Estimated by a model fitted to DFT

When the Lu_Hf-N_i complex in HfO2 (Pca21) is calculated with ML-HSE06 (remark: shallow levels aren't counted), the transition level below conduction band (+2/+1) is 4.71 eV.

When the nearest-neighbour pair of the Mg_Si substitutional defect and the Si-on-C substitution in 4H-SiC is calculated with estimated HSE06 (remark: shallow levels aren't counted), the -1/-2 transition level relative to the CBM (downward) is 0.97 eV.

When interstitial N and the Ni interstitial on neighbouring sites in wurtzite GaN is calculated with ML-predicted HSE06 (remark: shallow levels aren't counted), the transition level below conduction band (+1/0) is 1.26 eV.

We ran estimated HSE06 on the nearest-neighbour configuration of a single Cu interstitial and a single O interstitial in β-Ga2O3 (remark: shallow levels aren't counted) and found that its +3/+2 transition level relative to the CBM (downward) is 3.53 eV.

We ran surrogate HSE06 on the Co interstitial immediately neighbouring the Au-on-Si substitution in diamond cubic Si (Fd-3m) (remark: shallow levels aren't counted) and found that its depth of the 0/-1 level below the CBM is 0.38 eV.

When interstitial Be next to interstitial vanadium (V, which isn't a vacancy) in alpha-quartz SiO2 (P3221) is calculated with ML-HSE06 hybrid DFT (remark: shallow levels aren't counted), the transition level below conduction band (+3/+1) is 4.42 eV.

When a complex of Nb substituting for Zn and a single P atom replacing In at nearest-neighbour separation in crystalline InGaZnO4, with Ga and Zn ordered in rows is calculated with surrogate HSE06 (remark: shallow levels aren't counted), the E_C − ε(+3/+2) is 0.45 eV.

We ran ML-HSE06 on Li substituting for Ga in the first coordination shell of the F_Sb substitutional defect in zinc-blende GaSb (remark: shallow levels aren't counted) and found that its ε(0/-2) measured down from the conduction band edge is 0.11 eV.

We ran surrogate HSE06 on S on F's site next to Ti on Ca's site in fluorite CaF2 (remark: shallow levels aren't counted) and found that its transition level below conduction band (+3/+2) is 6.8 eV.

When the O vacancy paired with interstitial Li in hexagonal La2O3 is calculated with estimated HSE06 (remark: shallow levels aren't counted), the E_C − ε(+2/+1) is 1.61 eV.

When substitutional Sn on the Ge site directly beside one C atom in an interstitial position in diamond-cubic Ge (Fd-3m) is calculated with ML-HSE06 (remark: shallow levels aren't counted), the 0/-1 level below the conduction band minimum is 0.03 eV.

When the Ge_Sn-O_Sn pair in cassiterite (SnO2) is calculated with ML-HSE06 (remark: shallow levels aren't counted), the charge transition level (-1/-2) below the conduction band minimum is 0.07 eV.

We ran estimated HSE06 on As at a Si site next to a vacant Si site in Si2N2O (Cmc21) (remark: shallow levels aren't counted) and found that its ε(+2/+1) measured down from the conduction band edge is 6.5 eV.

We ran estimated HSE06 on a complex of W substituting for Al and interstitial Fe at nearest-neighbour separation in wurtzite AlN (P63mc) (remark: shallow levels aren't counted) and found that its CBM-referenced depth of ε(+2/+1) is 3.01 eV.

When substitutional calcium on the boron sublattice paired with a Na_i interstitial in zinc-blende BAs is calculated with ML-predicted HSE06 (remark: shallow levels aren't counted), the ε(+1/0) measured down from the conduction band edge is 1.7 eV.

When a vacancy on the Ti sublattice directly beside Mo at a site normally held by Ti in tetragonal SrTiO3 (I4/mcm) is calculated with surrogate HSE06 (remark: shallow levels aren't counted), the -2/-3 thermodynamic level below the CBM is 0.51 eV.